Surrogate-model predictions

ML-r²SCAN+rVV10 predicts that ErMg(110) [Pm$\bar{3}$m] deposited on ScNbO$_{4}$(110) [P2/c] (remark: this method failed a lab check: work of separation) has a W$_{sep}$ of 2.18 J/m2.
ML-r²SCAN+rVV10 gives R-3m Bi4Se3(0001) on P63mc ZnS(10-10) (remark: this method failed a lab check: work of separation) a W$_{sep}$ of 0.34 J/m2.